ML-HSE06 gives the point defect Hᵢ in MgZn₇O₈ [#8] (remark: further charges may be stable) a transition level above valence band (+1/0) of 2.81 eV. ML-HSE06 gives the point defect Liᵢ in HfSi₃O₈ [#152] (remark: further charges may be stable) a transition level above valence band (+1/0) of 5.89 eV. ML-DD-RSH-CAM predicts that the point defect Mn_Ti in Ti₃ZrO₈ [#121] (remark: further charges may be stable) has a transition level above valence band (+1/0) of 1.01 eV. ML-HSE06 predicts that the point defect O_P in SrCaP₂ [#189] (remark: further charges may be stable) has a transition level above valence band (+1/0) of 0.15 eV. ML-DD-RSH-CAM gives the point defect S_As in Ba₃(BS₃)As [#194] (remark: further charges may be stable) a transition level above valence band (+1/0) of 2.10 eV. ML-HSE06 predicts that interstitial Ag in Ag2GeO3 [P212121] (remark: further charges may be stable) has a transition level above valence band (+1/0) of 1.23 eV. ML-r2SCAN with HSE06 band edges predicts that the point defect Sb_Ge in RaGeO₃ [#15] (remark: further charges may be stable) has a transition level above valence band (+1/0) of 2.95 eV. ML-HSE06 gives the point defect Sn_In in Ag₂In₂Se₃S [#5] (remark: further charges may be stable) a transition level above valence band (+1/0) of 1.15 eV. ML-HSE06 predicts that Fe on Sm's site in Sm2Zr2O7 [Fd-3m] (remark: further charges may be stable; 4f levels left out) has a transition level above valence band (+1/0) of 0.56 eV. ML-HSE06 gives the point defect Ga_Si in LaSiBO₅ [#144] (remark: further charges may be stable) a transition level above valence band (+1/0) of 0.45 eV. ML-DD-RSH-CAM predicts that V on Ti's site in Ti3N4 [Fd-3m] (remark: further charges may be stable) has a transition level above valence band (+1/0) of 0.95 eV. ML-HSE06 predicts that the point defect Sr_Ag in K₃Ag₃As₂ [#166] (remark: further charges may be stable) has a transition level above valence band (+1/0) of 1.50 eV. ML-r2SCAN with HSE06 band edges predicts that interstitial S in CaZnS2 [Pmc21] (remark: further charges may be stable) has a transition level above valence band (+1/0) of 0.57 eV. ML-r2SCAN with HSE06 band edges predicts that W on Nb's site in Li4Ta3NbO12 [R3] (remark: further charges may be stable) has a transition level above valence band (+1/0) of 4.18 eV. ML-r2SCAN+rVV10 with HSE06 band edges gives the point defect Cl_Se in In₆Se₇ [#11] (remark: further charges may be stable) a transition level above valence band (+1/0) of 0.29 eV. ML-HSE06 predicts that the point defect V_P in SrSnAsP [#9] (remark: further charges may be stable) has a transition level above valence band (+1/0) of 0.59 eV.